formula, space group, system, method, remark, result
PbCoTiO₄, #62, -, ML-r2SCAN+U, -, formation enthalpy -2.12 eV per atom
"I4mm BaSrTi2O6(100) [perovskite (110)] on R-3m Ba2NF(10-14), fit 2", -, -, ML-r2SCAN+rVV10, this method failed a lab check, work of separation 0.99 J/m²
Ta₃Ge₂, #127, "Ge_Ta + Ta_Ge antisite pair, charge: 0", ML-r2SCAN, -, formation energy of a pair of neighbouring anti-site defects 3.56 eV
HI₂O₅F, #1, -, ML-r2SCAN+rVV10, -, predicted band gap 3.53 eV
LiF(100) with a PrHg(110) overlayer, -, -, ML-r2SCAN+rVV10 with HSE06 band edges, this method failed a lab check; 4f levels left out, Ec − EF at the interface 4.35 eV
a-Te₀.₆₇Al₀.₃₃OxNy (N/(N+O) = 0.16), -, -, ML-r2SCAN with HSE06's shift, a learned potential made the glass; this method failed a lab check, predicted optical band gap Eg from the Tauc plot 3.41 eV
Sr3Y2Zn6Te2S10, Imm2, S on Zn's site, ML-r2SCAN with HSE06 band edges, further charges may be stable, (+/0) level relative to the valence band maximum 0.27 eV
β-(In₀.₁₂₅Ga₀.₈₇₅)₂O₃/β-AlIn₀.₅Ga₀.₅O₃ grown on β-Al₀.₅In₀.₂₅Ga₁.₂₅O₃(010), -, -, an ML model of a dielectric-dependent hybrid with spin–orbit coupling, this method failed a lab check, conduction band offset (β-AlIn₀.₅Ga₀.₅O₃ relative to β-In₀.₂₅Ga₁.₇₅O₃) 0.28 eV